Predictions of a model fitted to DFT for materials that may not exist

Al₂₀Cr₂Ca (No. 227), interstitial aluminum diffusion, path: the easiest; ML-r2SCAN on a learned potential's paths; E_m 0.40 eV
SnSr₃Se (No. 160), interstitial strontium diffusion, ion charge: 2, path: the easiest; ML-r2SCAN on a learned potential's paths; E_m 0.38 eV
AlₓGa₁₋ₓN (x = 0.6875)–In₀.₁₈₇₅Al₀.₅Ga₀.₃₁₂₅N heterointerface grown on Al₀.₁₈₇₅Ga₀.₈₁₂₅N(0001); ML-HSE06 + SOC (remark: this method failed a lab check); CBO (second layer − the first layer) -0.85 eV
Cu₃Ga₃Al₇P₃O₂₄ (No. 8); ML-r2SCAN meta-GGA; predicted E_g 1.74 eV
amorphous Co71Y14B15; ML-r2SCAN meta-GGA (remark: a learned potential made the glass); energy of formation ΔE_f -0.01 eV atom⁻¹
InSrSe₂ (No. 1), temperature: 300; ML-r2SCAN+rVV10; κ_L (avg., isotopically pure, 300 K, r2SCAN-BTE) 0.89 W/(m K)
CaZn₂P₂(0001) with a SrHfO₃(001) overlayer; ML-r2SCAN+rVV10 with HSE06 band edges; VBO (film − the substrate) -3.44 eV
Fm-3m Au(111) on P-4m2 InGaSb2(100) [zincblende (110)]; ML-r2SCAN+rVV10 with HSE06 band edges (remark: this method failed a lab check); n-type Schottky barrier -0.01 eV
In₀.₆₈₇₅Ga₀.₃₁₂₅As₀.₁₂₅P₀.₈₇₅–AlAs heterointerface grown on GaAs(110); ML-HSE06 + SOC (remark: this method failed a lab check); VBO (first layer − the second layer) 0.28 eV
Ga₄GeSiAs₄ (112) surface (No. 44); ML-r2SCAN+rVV10; surface energy per unit area 1.00 J m-2
amorphous ZnO-In₂O₃-GeO₂ (molar ratio 65.9:11.7:22.3); ML-r2SCAN with HSE06's shift (remark: a learned potential made the glass; this method failed a lab check); predicted Tauc gap 2.46 eV
TiAl(101) on BaWO4(101) (scheelite structure); ML-r2SCAN+rVV10 with HSE06 band edges; n-type Schottky barrier 1.33 eV
PdGa/ZnTe(110) Schottky contact; ML-r2SCAN meta-GGA; interfacial energy 0.99 J m-2
GaPd₄Sc₃ (No. 123); ML-r2SCAN meta-GGA; bulk resistivity at room temperature 24.8 micro-ohm cm
film of AlGaN₂(100) [wurtzite (11-20)] on WSe₂(0001); ML-r2SCAN+rVV10 (remark: this method failed a lab check); work of separation 0.43 J m-2
Ag(Se) alloy at 700 K; ML-r2SCAN meta-GGA; ΔG_seg at grain boundaries -0.31 eV
In3Sn2Bi3Pb (I41md), neutral In vacancy, In-rich; ML-r2SCAN meta-GGA; E_form 0.44 eV
InAs–In₀.₂₅Al₀.₇₅As₀.₃₇₅P₀.₆₂₅ heterointerface grown on AlSb(001); ML-HSE06 + SOC (remark: this method failed a lab check); CBO (second layer − the first layer) 0.71 eV
ZnK₁₀SiSb₂O₁₃ (010) surface (No. 2); ML-r2SCAN meta-GGA; VBM depth below vacuum 3.30 eV
Zr₃Mg₂O₈ (No. 186); ML-r2SCANh; static relative permittivity 16.0
Cd4Se3S (Pmn21), O on S's site; ML-r2SCAN+rVV10 with HSE06 band edges (remark: further charges may be stable); (-/0) thermodynamic transition level above the valence band edge 2.24 eV
PdNi₃Cr₃ (010) surface (No. 8); ML-r2SCAN meta-GGA; ΔE_CO* (r2SCAN) -2.21 eV
film of SrHCl(001) on Ni₂In₃(101̄0); ML-r2SCAN+rVV10 (remark: this method failed a lab check); work of separation 0.43 J m-2
HfCu₂F₈ (001) surface (No. 23), from the bulk band edges; ML-r2SCAN meta-GGA; VBM depth below vacuum 8.68 eV